YHf₂Th₂Sc₃O₁₄ in P2₁, No. 4 by ML-r2SCAN+rVV10, without spin-orbit coupling, averaged at 300 K, over all directions -> avg. m_h* 2.90 m_e
LiPbF₅ in C2/c, No. 15 by ML-r²SCAN -> effective mass of holes 8.1 m_e